KInP2S7 (space group C2, no. 5); ML-r2SCAN and r2SCAN+rVV10; static dielectric constant 9.6
film of YIr2 on CdTe (001); ML-r²SCAN; interfacial energy σ 0.46 J m-2
a-Ge–As–Se (9 at.% Ge, 19 at.% As and 72 at.% Se); ML-r²SCAN (remark: a learned potential made the glass); static dielectric constant 9.2
NaMoAsS (space group R-3, no. 148); ML-r2SCAN+rVV10; me* 0.81 m_0
BiGa2InO6 (space group C2/c, no. 15); ML-r2SCAN+U; effective mass (holes) 2.99 m_0
MnNbTe2 (space group Cmce, no. 64); ML-r2SCAN+rVV10; E_f -0.45 eV/atom
double perovskite Sr2TmRuO6; ML-r²SCAN (remark: without LO-TO splitting); highest-frequency Γ mode without LO–TO splitting 769 1/cm
Cs4BaSrTe4 (space group Ibam, no. 72); ML-r²SCAN; electronic part of the relative permittivity at the r²SCAN level 3.56
Zn2Cd2Si2MoSe8S2 (space group C2/m, no. 12); ML-r²SCAN; me* 3.6 m_0
ScAlCO (space group P6_3mc, no. 186), F substituting for O; ML-HSE06 (remark: further charges may be stable); trap level Et − Ev (0/-) 2.27 eV
Zr5MnPb2 (space group I4/mcm, no. 140), interchange of one Mn atom and one Pb atom, charge: 0; ML-r²SCAN; close anti-site pair energy 0.81 eV
3C-silver, Zn at infinite dilution; ML-r²SCAN; ΔH_sol (elemental solute reference) -0.06 eV
cesium oxalate (space group Pbam, no. 55); ML-r²SCAN (remark: without LO-TO splitting); highest-frequency Γ mode without LO–TO splitting 1669 1/cm
VZnPO6 (space group P-1, no. 2); ML-r²SCAN; E_f -2.29 eV/atom
Co2MnMg (space group Fm-3m, no. 225); ML-r²SCAN (remark: without LO-TO splitting); highest-frequency Γ mode without LO–TO splitting 331 1/cm
a-AlTiSiScOx (Al:Ti:Si:Sc = 50:37:8:5); ML-r²SCAN (remark: a learned potential made the glass); formation energy -3.07 eV/atom